A fitted model's guesses for possibly hypothetical materials (not simulated directly)

With ML-r2SCAN+rVV10, we obtain for the (102) surface of KLi2Se2 (space group I4/mmm) a surface energy σ of 0.4 J/m^2.

Calculations on a Li$_{2}$CaTiO$_{4}$(0 0 1) slab (space group I-42m) with ML-r²SCAN yield an ionization energy of 5.3 eV.

Calculations on a Co$_{4}$Si$_{3}$Te$_{5}$(0 1 0) slab (space group Pca2$_{1}$) with an ML model of the study of adsorption in HSE06+D4 (starting from r2SCAN's structures) yield a sulfur adsorption energy E$_{ads}$ at the HSE06-D4 level of -0.1 eV.

Calculations on the β-Al$_{1.25}$In$_{0.25}$Ga$_{0.5}$O$_{3}$/β-(Al$_{0.125}$Ga$_{0.875}$)$_{2}$O$_{3}$ heterojunction on a (010) β-In$_{2}$O$_{3}$ substrate with an ML model of a dielectric-dependent hybrid + spin-orbit coupling (remark: this method failed a lab check) yield a valence band discontinuity ΔE$_{v}$ (positive if higher in the first layer) of -0.2 eV.

Calculations on a CdSe(1 0 0) slab (space group F-43m) (from the bulk band edges) with ML-r²SCAN yield an ionization energy of 5.7 eV.

Calculations on a CaAu$_{5}$Al(1 0 1) slab (space group I-4m2) with ML-RPBE yield an energy of hydrogen adsorption with the revised Perdew–Burke–Ernzerhof (RPBE) functional of 0.0 eV.

Calculations on DyGaO$_{3}$ (space group I4/m) (temperature: 300 K) with ML-r²SCAN yield a κ$_{L}$ (isotopically pure) of 7 W/m·K.

Calculations on bilayer HfTiTe4 with ML-r2SCAN+rVV10 (remark: this method failed a lab check) yield a work of separation W$_{sep}$ of 0.34 J/m^2.